ML-r2SCAN+rVV10 with HSE06 band edges gives zinc-blende BeTe(110)/orthorhombic PtGeSe(010) a VBO (BeTe − PtGeSe) of 0.09 eV.
ML-r2SCAN+rVV10 predicts that the (0001) surface plane of Pt$_3$In$_2$Se$_2$ (R$\bar{3}$m) has an electron work function of 4.85 eV.
ML-r2SCAN+rVV10 gives the (100) surface of CuIn2AsTe2 (I-4m2) an E$_{vac}$ − E$_{VBM}$ of 4.77 eV.
ML-r2SCAN+rVV10 predicts that YGaP2 (P3m1) has a formation energy per atom of -1.01 eV/atom.
ML-r²SCAN gives LaY$_2$Ru (Cmcm) a formation energy per atom of -0.23 eV/atom.
ML-r2SCAN with HSE06's shift gives amorphous Si53Sr33Y14 oxide (remark: a learned potential made the glass; this method failed a lab check) a predicted optical band gap (Tauc) of 6.22 eV.
ML-r²SCAN gives RbBa$_2$BiTi$_4$O$_{12}$ (Pmm2) a rigidity modulus of 46.5 GPa.
ML-r2SCAN+U predicts that the (132) surface plane of Ti$_2$ZrO$_5$ (C2/c) (from the bulk band edges) has an E$_{vac}$ − E$_{VBM}$ of 4.46 eV.
ML-r²SCAN gives a neutral missing Mg atom ($\mathrm{V_{Mg}}$) in TbMg$_2$Au$_9$ (P4/mmm) (under magnesium-rich conditions) an E$_f$ of 1.87 eV.
ML-r2SCAN+rVV10 predicts that CuZn(110) on top of K2NiF4-type Sr$_2$TiO$_4$(001) (remark: this method failed a lab check) has a work of separation (WoS) of 0.91 J/m².
ML-r²SCAN gives the a-SiO$_2$/a-HfO$_2$ heterostructure with a ternary oxide interlayer of 75 cation% Po and 25 cation% Ba (remark: a learned potential made the glass; this method failed a lab check; the HfO2 is largely crystalline) a V$_{th}$ shift of -1.049 V.
ML-HSE06 + spin-orbit coupling predicts that a ZnO/In$_{0.25}$Al$_{0.5625}$Ga$_{0.1875}$N heterostructure, strained to GaN (0001) (remark: this method failed a lab check) has a CBO (In$_{0.25}$Al$_{0.5625}$Ga$_{0.1875}$N − ZnO) of 0.29 eV.
ML-r2SCAN+rVV10 predicts that Fddd SrN6(001) grown on R-3m LiCoO2(10-14), fit 2 (remark: this method failed a lab check) has a work of interfacial separation of 0.63 J/m².
ML-r2SCAN+rVV10 predicts that La4Ni5Bi3BSb7 (I-4m2) has a compression modulus of 83 GPa.
ML-r2SCAN+U predicts that Zr$_7$V$_4$Ga$_2$O$_{24}$ (C2/c) has an effective mass of electrons of 10.3 m₀.
ML-r2SCAN+rVV10 gives Cd$_2$In$_2$S$_5$ (P$\bar{3}$m1) an isotropic average of the lattice thermal conductivity tensor at 300 K without isotopic disorder (phonon Boltzmann equation, r2SCAN meta-GGA) of 3.12 W/m·K.
ML-r²SCAN gives Ti$_3$Mn$_2$Co$_3$IrPt (P4/mmm) a predicted bandgap energy of 0.00 eV.
ML-r²SCAN predicts that the (210) surface of TlBaPO4 (Pnma) (from the bulk band edges) has an E$_{vac}$ − E$_{VBM}$ of 6.11 eV.
ML-r2SCAN+U gives Sr$_4$MoO$_6$ (C2/c) a formation energy per atom of -2.84 eV/atom.
ML-r2SCAN with HSE06 band edges predicts that Mo on Mg's site in Ba2MgMoO6 (Fm-3m) (in the growth that favours it most) (remark: further charges may be stable) has a formation energy (E$_F$ = E$_g$/2) of -2.72 eV.
ML-PBEsol gives the (001) surface of MnAgGa2 (I4/mmm) a surface formation energy of 1.18 J/m².
ML-r²SCAN predicts that the (110) surface of MgTi4O8 (F-43m) has an E$_{vac}$ − E$_{VBM}$ of 3.75 eV.
ML-r²SCAN predicts that the (0001) surface of HfGe(BO3)2 (R-3) has a surface formation energy of 0.27 J/m².
ML-r2SCAN with HSE06 band edges predicts that the NbPt$_2$/AlP(001) interface (remark: this method failed a lab check) has an electron injection barrier of 0.79 eV.